{"compound": "largely disordered V3Cu/HfO2", "method": "ML-r²SCAN", "remark": "a learned potential made the glass", "unrelaxed work of separation [J/m²]": 3.46}
{"compound": "Ti3W on amorphous ZrO2", "method": "ML-r²SCAN", "remark": "a learned potential made the glass", "unrelaxed work of separation [J/m²]": 4.30}
{"compound": "crystalline HfTi on amorphous HfSiO4 with 4.5 O/nm² between them", "method": "ML-r²SCAN", "remark": "a learned potential made the glass", "unrelaxed work of separation [J/m²]": 2.40}
{"compound": "crystalline PdRu/Al2O3, with 7 interfacial O atoms per nm²", "method": "ML-r²SCAN", "remark": "a learned potential made the glass", "unrelaxed work of separation [J/m²]": 1.53}
{"compound": "crystalline WZr on amorphous Al2O3 with 2 O/nm² between them", "method": "ML-r²SCAN", "remark": "a learned potential made the glass", "unrelaxed work of separation [J/m²]": 3.28}
{"compound": "crystalline Cd3MoN4/ZrO2", "method": "ML-r²SCAN", "remark": "a learned potential made the glass", "unrelaxed work of separation [J/m²]": 1.77}
{"compound": "Cr3Ru/Al2O3, with 2 interfacial O atoms per nm²", "method": "ML-r²SCAN", "remark": "a learned potential made the glass", "unrelaxed work of separation [J/m²]": 2.20}
{"compound": "largely disordered NiTl/HfO2, with 7 interfacial O atoms per nm²", "method": "ML-r²SCAN", "remark": "a learned potential made the glass", "unrelaxed work of separation [J/m²]": 2.03}